| Crystal | Method | Remark | Effective work function [eV] |
|---|---|---|---|
| crystalline W$_{3}$Lu gate on Al$_{2}$O$_{3}$, with 4.5 interfacial O atoms per nm² | ML-r²SCAN | a learned potential made the glass; this method failed a lab check | 3.89 |
| LaBa on amorphous ZrO2 with 4.5 O/nm² between them | ML-r²SCAN | a learned potential made the glass; this method failed a lab check | 3.48 |
| largely disordered Sc$_{3}$Ni gate on HfSiO$_{4}$ | ML-r²SCAN | a learned potential made the glass; this method failed a lab check | 3.69 |
| AlPd gate on SiO$_{2}$ | ML-r²SCAN | a learned potential made the glass; this method failed a lab check | 4.20 |